Cl<sub>2</sub>H<sub>12</sub>N<sub>2</sub>O<sub>3</sub>Se<sub>12</sub> in P-1, triclinic by ML-HSE06 => predicted band gap 2.38 eV
YRh<sub>5</sub> contact on InAs (001) by ML-r²SCAN => interfacial energy γ -0.57 J m-2
F<sub>4</sub>Fr<sub>2</sub>Yb in I4/mmm, tetragonal by ML-r²SCAN => ΔE<sub>f</sub> -3.33 eV per atom
Ba<sub>2</sub>CuNNi in P4/mmm, tetragonal by ML-PBEsol => ΔE<sub>f</sub> -0.28 eV per atom
Ce<sub>2</sub>CuS<sub>5</sub>Sc in Pnma, orthorhombic by ML-r²SCAN => m<sub>e</sub>* 1.44 mₑ
RbLiInF5 in C2/c, (20-1) surface by ML-r²SCAN => ionization potential 7.79 eV
SnY in Cmcm, orthorhombic, (010) slab by ML-RPBE => adsorption energy of atomic nitrogen at the GGA-RPBE level -0.34 eV
monolayer ZrS3 on Ag(100) by ML-r2SCAN+rVV10 => work of adhesion W<sub>adh</sub> for rigid separation 0.77 J m-2
Ba<sub>9</sub>La<sub>2</sub>Mg<sub>2</sub>P<sub>16</sub>Sb<sub>6</sub> in P2<sub>1</sub>/c, monoclinic by ML-HSE06 => predicted band gap 1.02 eV
AsInS<sub>13</sub>Zn<sub>13</sub> in R3, rhombohedral, In vacancy, in the growth that favours it most by ML-r2SCAN+rVV10 with HSE06 band edges (remark: further charges may be stable) => defect formation enthalpy with the Fermi energy at midgap 2.45 eV
Mn<sub>4</sub>Pd<sub>15</sub>Sb in P4/mmm, tetragonal, (001) slab by ML-r²SCAN => γ<sub>surf</sub> 1.44 J m-2
copper thiochromite in Fd-3m, cubic by ML-r²SCAN => bare plasma frequency ω<sub>pl</sub> 1.95 eV